Estimated by a model fitted to DFT

Pm-3m FeNi3(100) on I4/mcm Ni2B(211) was studied in ML-predicted r²SCAN+rVV10, where its work of separation per unit area equals 4.58 J m-2. the P$\bar{3}$m1 Ag$_{2}$F(10$\bar{1}$0)/R$\bar{3}$ La$_{4}$Ti$_{3}$O$_{12}$(01$\bar{1}$2) interface was studied in ML-predicted r²SCAN+rVV10 (remark: this method failed a lab check: work of separation), where its work of separation per unit area equals 1.37 J m-2. the Pnnm CrB$_{4}$(101)/Pm$\bar{3}$m VRh$_{3}$(100) interface was studied in ML-predicted r²SCAN+rVV10, where its work of separation per unit area equals 5.11 J m-2. Pm-3m YB6(111) on R-3m Ba3Nb2O8(0001) was studied in ML-predicted r²SCAN+rVV10 (remark: this method failed a lab check: work of separation), where its work of separation per unit area equals 1.08 J m-2. the P6$_{3}$/mmc Tc(0001)/Pm$\bar{3}$m ScAl$_{3}$(111) interface was studied in ML-predicted r²SCAN+rVV10, where its work of separation per unit area equals 3.97 J m-2. Within ML-predicted r²SCAN+rVV10, I4/mmm Sr2TiO4(110) on P-3m1 SrZn2P2(10-11) is found to have a work of separation per unit area of 0.65 J m-2. the Cmcm BaPd(010)/P$\bar{6}$m2 WC(10$\bar{1}$0) interface was studied in ML-predicted r²SCAN+rVV10, where its work of separation per unit area equals 1.92 J m-2. a film of Sr(111) on baddeleyite-structured HfO$_{2}$($\bar{1}$11) was studied in ML-predicted r²SCAN+rVV10 (remark: this method failed a lab check: a work of adhesion's change between two substrates), where its interface separation energy equals 1.04 J m-2. Within ML-predicted r²SCAN+rVV10, the Fm$\bar{3}$m ThN(100)/P$\bar{3}$m1 PtS$_{2}$(0001) interface (remark: this method failed a lab check: work of separation) is found to have a work of separation per unit area of 1.92 J m-2. Within ML-predicted r²SCAN+rVV10, Pm-3m VRh3(100) on I41/a CaWO4(001) (remark: this method failed a lab check: work of separation) is found to have a work of separation per unit area of 1.99 J m-2. the Pm$\bar{3}$m NbIr$_{3}$(111)/F$\bar{4}$3m ZnS(110) interface was studied in ML-predicted r²SCAN+rVV10 (remark: this method failed a lab check: work of separation), where its work of separation per unit area equals 1.82 J m-2. Within ML-predicted r²SCAN+rVV10, Fd-3m ScNi2(100) on I4/mmm Ba2PbO4(001) (remark: this method failed a lab check: work of separation) is found to have a work of separation per unit area of 2.57 J m-2. Within ML-predicted r²SCAN+rVV10, the P6$_{3}$/mmc ZrNi$_{3}$(10$\bar{1}$0)/Cmcm CrB(021) interface is found to have a work of separation per unit area of 5.47 J m-2. Within ML-predicted r²SCAN+rVV10, Pnnm In4Se3(010) on P4mm PbTiO3(100) is found to have a work of separation per unit area of 0.34 J m-2. Within ML-predicted r²SCAN+rVV10, Pm-3m TiTc(111) on Fd-3m LiGa(111) is found to have a work of separation per unit area of 3.25 J m-2. Within ML-predicted r²SCAN+rVV10, the P4$_{1}$2$_{1}$2 Ti$_{5}$Si$_{4}$(100)/I4$_{1}$md TaAs(101) interface is found to have a work of separation per unit area of 3.4 J m-2.